Machine-learning estimates, not calculations

Q: What does ML-predicted DFT-HSE06 give for the Li_{Hf}-P_{O} associate in monoclinic HfO2?
A: The binding energy (positive if they attract) (Li_Hf(-3) + P_O(+1) → Li_Hf–P_O(-2)) is 1.96 eV.